Predictions of a model fitted to DFT for materials that may not exist.

compound & space group & functional & hole effective mass m_h* in the (001) plane [mₑ] \\
\hline
CdRuF6 & P312 & ML-DFT (r2SCAN) & 18 \\